Estimated by a model fitted to DFT

We ran surrogate r2SCAN+rVV10 on Fm-3m LaSe(100) grown on R-3m B6P(0001) (remark: this method failed a lab check: work of separation) and found that its work of separation per unit area is 2 J m⁻².

We ran surrogate r2SCAN+rVV10 on I41md TaP(101) grown on P42/mnm RuO2(110) and found that its work of separation per unit area is 2.88 J m⁻².

We ran surrogate r2SCAN+rVV10 on I4/mmm Rb2HgO2(001) on Fm-3m MgO(100) and found that its work of separation per unit area is 0.41 J m⁻².

We ran surrogate r2SCAN+rVV10 on Fm-3m Pd(110) grown on Fm-3m NaCl(100) (remark: this method failed a lab check: work of separation) and found that its work of separation per unit area is 0.83 J m⁻².

When Fm-3m Al(100) grown on Pm-3m Ti3InN(100) is calculated with surrogate r2SCAN+rVV10, the work of separation per unit area is 2.89 J m⁻².

We ran surrogate r2SCAN+rVV10 on P212121 ZnO2H2(010) grown on R-3c Ga2O3(0001) and found that its work of separation per unit area is 1.62 J m⁻².

When Fm-3m Pt(100) grown on R-3m B13C2(01-12) is calculated with surrogate r2SCAN+rVV10, the work of separation per unit area is 5.05 J m⁻².

We ran surrogate r2SCAN+rVV10 on I4/mmm NbPd3(001) grown on P-1 CaGe2O5(010) (remark: this method failed a lab check: work of separation) and found that its work of separation per unit area is 2.29 J m⁻².

We ran surrogate r2SCAN+rVV10 on Pm-3m Pd3Sn(110) on P4/mmm NbIr(101) and found that its work of separation per unit area is 3.57 J m⁻².

When Pbam Y4C5(100) grown on P63/mmc Ti2GaC(0001) is calculated with surrogate r2SCAN+rVV10, the work of separation per unit area is 2.22 J m⁻².

When Fe(110) on Ti-terminated Ti2AlC(0001) is calculated with surrogate r2SCAN+rVV10 (remark: this method has passed no lab check, and failed one on pairs that react), the interface separation energy is 4.76 J m⁻².

When P42/mnm CoGa3(001) grown on P63/mmc Tm(0001) is calculated with surrogate r2SCAN+rVV10, the work of separation per unit area is 3.39 J m⁻².

When Fm-3m PrH2(111) on P63/mmc V2AlC(10-10) is calculated with surrogate r2SCAN+rVV10, the work of separation per unit area is 1.37 J m⁻².

We ran surrogate r2SCAN+rVV10 on Fm-3m CoSi2(111) grown on I4/mmm Sr3Ti2O7(001) (remark: this method failed a lab check: work of separation) and found that its work of separation per unit area is 1.08 J m⁻².

When Pnma Ni3B(010) grown on P6/mmm YCu5(0001) is calculated with surrogate r2SCAN+rVV10, the work of separation per unit area is 4.47 J m⁻².

We ran surrogate r2SCAN+rVV10 on P63/mmc Zn(0001) grown on Fm-3m Co2FeAl(110) and found that its work of separation per unit area is 2.5 J m⁻².